ML estimates for materials that may not exist (not simulated directly)

## SrCu5Se3 (Cmcm)
ML-r2SCAN results
lightness in the CIE L*a*b* color space: 63.2

## BaY3Cu10Sn10 (Pmc2_1, orthorhombic)
ML-r2SCAN results
lightness in the CIE L*a*b* color space: 81.9

## Y3Ag2Ge4 (C2/m, monoclinic)
ML-r2SCAN results
lightness in the CIE L*a*b* color space: 75.6

## Ni2PdAl2 (P4/mbm, tetragonal)
ML-r2SCAN results
lightness in the CIE L*a*b* color space: 76.7

## Rh2MnAl (Fm-3m)
ML-r2SCAN results
lightness in the CIE L*a*b* color space: 76.6

## V6IrGe (Pm-3, cubic)
ML-r2SCAN results
lightness in the CIE L*a*b* color space: 84.5

## Sc5Al2Te2 (Cmce, orthorhombic)
ML-r2SCAN results
lightness in the CIE L*a*b* color space: 69.9

## RuInSn3 (C2/m)
ML-r2SCAN results
lightness in the CIE L*a*b* color space: 80.1